About these data: all values are estimated by a machine-learned model of the named method and are neither calculated nor measured. Some random noise has been added.

Within the ML-estimated r2SCAN+rVV10 approximation, the film-substrate work of separation (including relaxation, with the impurity remaining on the surface where it is more stable) for the In(101)/B-ended aluminium diboride-type MgB2(0001) interface after the addition of Zr at a coverage of 0.62 ML (remark: this method has passed no lab check, and failed one on pairs that react) takes the value 2.68 J/m².
Here the defect-defect binding energy for CdTe (F-43m) with the Zr_i defect sitting right next to C occupying one Te site (remark: all defects neutral) is given by ML-estimated HSE06 as 3.54 eV.
The ML-estimated HSE06 functional places the binding energy (separated minus paired, all defects neutral) for substitutional Re on the Ge site directly beside the Co_Ge substitutional defect in SiGe, ordered as zinc blende (the real alloy is random) at about 0.3 eV.
In ML-estimated HSE06, the binding energy (drop in energy from two distant neutral defects to one neutral pair) associated with the Mn-on-Al substitution immediately neighbouring a vacancy on the Al sublattice in wurtzite AlN is 1.7 eV.
What does ML-estimated r2SCAN+rVV10 give for the work of separation (relaxed separated slabs minus the joined interface, per unit area, with the impurity on its preferred side) of Pd(001) on PdCoO2(01-12) (delafossite structure) with N at 1/3 monolayer coverage where the two meet (remark: this method has passed no lab check, and failed one on pairs that react)? about 1.6 J/m².
We report the ML-estimated r2SCAN impurity-modified work of separation for the Al3Sc(111)/Ta2C(0001) (anti-CdI2 structure) boundary decorated with 10.1 atoms of N per square nanometre (remark: not checked against measurements) as about 2.1 J/m2.
